Estimated by a model fitted to DFT

- anatase TiO2, Cr–vacancy defect pair (Cr_i–V_O): ML-hybrid DFT (HSE06) (remark: shallow levels aren't counted) transition level (5+/4+) above Ev 1.91 eV
- AlN, Fe–As defect pair (Fe_Al–As_N): ML-estimated hybrid DFT (HSE06) (remark: shallow levels aren't counted) triple donor level (3+/2+) above Ev 0.41 eV
- Si, Na–Ag defect pair (Na_i–Ag_Si): surrogate hybrid DFT (HSE06) (remark: shallow levels aren't counted) acceptor level (0/-) above Ev 0.77 eV
- monoclinic HfO2, Zr–Mo defect pair (Zr_Hf–Mo_Hf): ML-predicted hybrid DFT (HSE06) (remark: shallow levels aren't counted) double donor level (2+/+) above Ev 2.57 eV
- β-Ga2O3, N–Ga defect pair (N_i–Ga_i): surrogate hybrid DFT (HSE06) (remark: shallow levels aren't counted) transition level (4+/2+) above Ev 1.05 eV
- monoclinic ZrO2, Sb–N defect pair (Sb_Zr–N_O): estimated hybrid DFT (HSE06) (remark: shallow levels aren't counted) transition level (3+/0) above Ev 1.55 eV
- MgO, O–S defect pair (O_i–S_O): ML-predicted hybrid DFT (HSE06) (remark: shallow levels aren't counted) transition level (4+/3+) above Ev 0.24 eV
- alpha-Al2O3, H–Na defect pair (H_i–Na_Al): ML-hybrid DFT (HSE06) (remark: shallow levels aren't counted) transition level (-/3-) above Ev 6.52 eV
- hexagonal La2O3 (space group P-3m1), K on La's site next to S on O's site: ML-predicted hybrid DFT (HSE06) (remark: shallow levels aren't counted) transition level (0/2-) above Ev 2.43 eV
- sinoite (Si2N2O), Ni–Ga defect pair (Ni_i–Ga_N): ML-hybrid DFT (HSE06) (remark: shallow levels aren't counted) double acceptor level (-/2-) above Ev 5.16 eV
- molybdenite (MoS2) (space group #194), Y–F defect pair (Y_Mo–F_S): surrogate hybrid DFT (HSE06) (remark: shallow levels aren't counted) acceptor level (0/-) above Ev 0.4 eV
- 4H-SiC, Cr–Cl defect pair (Cr_i–Cl_C): ML-estimated hybrid DFT (HSE06) (remark: shallow levels aren't counted) donor level (+/0) above Ev 2.44 eV
- GaAs, Zn–W defect pair (Zn_Ga–W_Ga): ML-predicted hybrid DFT (HSE06) (remark: shallow levels aren't counted) double donor level (2+/+) above Ev 0.42 eV
- rutile GeO2 (space group #136), F–S defect pair (F_i–S_O): ML-estimated hybrid DFT (HSE06) (remark: shallow levels aren't counted) transition level (5+/3+) above Ev 0.34 eV
- rutile SnO2 (space group #136), F–C defect pair (F_O–C_O): estimated hybrid DFT (HSE06) (remark: shallow levels aren't counted) transition level (3+/0) above Ev 2.16 eV
- diamond-cubic Ge (space group Fd-3m), Al on Ge's site next to Zn on Ge's site: estimated hybrid DFT (HSE06) (remark: shallow levels aren't counted) triple acceptor level (2-/3-) above Ev 0.52 eV